ML estimates for possibly hypothetical materials (not simulated directly)

[ML-r2SCAN+rVV10] CrAsS4 (C2/m): magnetization = 0.009 T
[ML-PBE0] Sr4YIr2O12 (strontium yttrium iridium oxide) (R-3m): magnetization = 0.016 T